Compound; Symmetry; Method; Electron effective mass [electron masses]
La3ZnScS7; P63; ML-DFT-r2SCAN; 1.69
Cu3F3MoO3; R3; ML-DFT-r2SCAN; 1.36
Cd4ZnO5; I4; ML-r2SCAN+rVV10, without spin-orbit coupling, over all directions; 0.159
C28H26N4O8; P-1; ML-r2SCAN+rVV10; 7.2
C10H19NPo6; P63/mmc; ML-r2SCAN+rVV10; 0.48
CaGd2Te4; C2/m; ML-r2SCAN+rVV10; 0.52
Ag2Cl3K; Cmcm; ML-r2SCAN+rVV10; 0.44
Sn2TaF9; P-3m1; ML-DFT-r2SCAN; 6.5